Estimated by a model fitted to DFT

At the ML-predicted r2SCAN level, Ti interstitial carrying total charge +4 in Si3N4 (space group P63/m) (β-phase) shows a migration barrier of 0.5 eV.
According to estimated HSE06, a nearest-neighbor pair of substitutional La on the Hf sublattice and a F_O substitution in monoclinic HfO2 (space group P21/c) (remark: shallow levels aren't counted) has a +1/0 level below the conduction band minimum of 5.18 eV.
According to ML-estimated r2SCAN, interstitial Te diffusion in Al2O3 (space group R-3c) (corundum, charge +6) has a diffusion barrier of 4.89 eV.
At the surrogate r2SCAN level, the +1 state of Lu atom at an interstitial site in SiC (space group F-43m) (3C) shows a long-range migration barrier of 1.91 eV.
According to ML-HSE06, the nearest-neighbour configuration of Sn occupying one Zn site and P at a site normally held by O in wurtzite ZnO (space group P63mc) has a binding energy (positive if they attract) (P_O(-1) + Sn_Zn(+2) → P_O–Sn_Zn(+1)) of 1.64 eV.
At the surrogate HSE06 level, the Bi_Si-V_Si pair carrying total charge 0 in Si (space group Fd-3m) (diamond-cubic) shows a rate-limiting migration barrier of 1.96 eV.
According to estimated HSE06, S at a N site beside substitutional Na on the Al sublattice in wurtzite AlN (remark: shallow levels aren't counted) has a transition level above valence band (0/-1) of 1.29 eV.
At the ML-estimated HSE06 level, substitutional Mg on the Si sublattice paired with a Na interstitial in α-quartz SiO2 shows a fixed-charge binding energy for Mg_Si(+1) + Na_i(+1) → Mg_Si–Na_i(+2) of 0.1 eV.